Estimates for ideal, clean interfaces

Compound; Theory; Remark; Work of interfacial separation [J/m2]
Yb(111)/monoclinic MoO2(10-1) junction; surrogate r2SCAN+rVV10; -; 2.6
Al(100)/PdCu3(111) junction; surrogate r2SCAN+rVV10; -; 3.3
R-3m PdCoO2(0001) on Fm-3m SnTe(111); surrogate r2SCAN+rVV10; this method failed a lab check: work of separation; 2.8
MoC(10-10)/Cu3Au(110) junction; surrogate r2SCAN+rVV10; -; 3.2